Estimated by a model fitted to DFT

With ML-HSE06, we obtain for Ca in place of one Ga atom next to a Sn_In substitution in InGaZnO4 [P2/m] (an ordered alloy) a complex binding energy for total charge 0 of 0.36 eV.
With ML-predicted HSE06, we obtain for the Cu interstitial immediately neighbouring Ag substituting for Si in α-quartz SiO2 (remark: shallow levels aren't counted) a ε(-1/-2) referenced to the valence band edge of 4.3 eV.
With ML-estimated HSE06, we obtain for an extra Co atom between lattice sites paired with the Cl_S substitutional defect at nearest-neighbour distance in zinc-blende ZnS a binding energy of the neutral pair of 0.89 eV.
With surrogate HSE06, we obtain for B on Si's site next to Li on C's site in 4H-SiC a binding energy (positive if they attract) (B_Si(-1) + Li_C(+1) → B_Si–Li_C(0)) of 2.22 eV.
With ML-estimated HSE06, we obtain for a complex of a Be interstitial and a Li_i interstitial in β-Si3N4 (remark: shallow levels aren't counted) a +3/+1 charge-state transition energy above the VBM of 2.44 eV.
Calculations on the Cl_O-O_i pair in bixbyite Y2O3 with ML-HSE06 yield a binding energy (positive if they attract) (between neutral defects) of 3.49 eV.
With ML-HSE06, we obtain for Ti on the Zn sublattice immediately neighbouring a single H interstitial in wurtzite ZnO a binding energy of the pair in charge state +2 of -0.58 eV.
With ML-predicted r²SCAN, we obtain for migration of the vanadium interstitial in fluorite-type calcium fluoride [Fm-3m, no. 225] (+3 charge state) a migration barrier of 2.07 eV.